Approximate values from a learned model:

When CsPmSiS4 in P212121 is calculated with ML-r2SCAN+rVV10 and r2SCAN, the piezoelectric stress coefficient e33 maximized over crystal orientation is 0.01 C/m2.

When Cr2O12Y5 in C2/m is calculated with ML-DFT (r2SCAN), the maximum phonon gap width Δω_max is 1 cm⁻¹.

When Gd2Si2O7 in P21/c (at 300 K) is calculated with ML-DFT (r2SCAN), the percentage of lattice thermal conductivity from wave-like tunnelling is 12.4.

We ran ML-DFT (r2SCAN) on AsO3P2Y3Zn3 in Pmm2 (for T = 300 K) and found that its thermal diffusivity of the lattice is 2.02 mm²/s.

When cubic YRh2 (100) deposited on cubic CdTe (110) is calculated with ML-r2SCAN+rVV10 with HSE06 band edges (remark: this method failed a lab check), the ΦBp is 1.10 eV.

When a cubic Xe (100)/cubic Cu2O (110) junction is calculated with ML-r2SCAN+rVV10 with HSE06 band edges, the conduction band discontinuity ΔEc (positive if higher in Xe) is 1.13 eV.

When barium hexafluorogermanate in Fm-3m is calculated with ML-hybrid DFT (HSE06), the sub-bandgap reflectance is 0.0240.

When Ni5Pd3 in Cmmm is calculated with ML-DFT (r2SCAN), the P(EF) is -78 %.

When HgNd2S4 in C2/m is calculated with ML-DFT (r2SCAN), the strongest IR peak position is 192 cm⁻¹.

We ran ML-r2SCAN+rVV10 on SScSiY in Cmcm and found that its width of the hyperbolic region is 0.000 eV.

We ran ML-DFT (r2SCAN) on neutral Va_Sc in Co2Sc3SnZr5 in Cmm2 and found that its vacancy-induced change in total magnetic moment is 0.008 Bohr magnetons.

When dicalcium ruthenate in Pbam is calculated with ML-DFT (r2SCAN), the polaron effective mass mp* (holes) is 5.8 m_0.

We ran ML-DFT (r2SCAN) on Au2LaMn in Pnma and found that its 11 component of the elastic stiffness tensor in Voigt notation is 118 GPa.

When Hf2MnTc in Fm-3m is calculated with ML-DFT (r2SCAN), the cohesive energy Ec is 5.84 eV per atom.

When YMg4Pd2 in P42/mnm is calculated with ML-DFT (r2SCAN), the ⟨ε2^inter⟩ (800–2500 nm) is 43.1.

We ran ML-hybrid DFT (HSE06) on Eu4OCl6 in P63mc and found that its estimated smallest direct gap is 3.23 eV.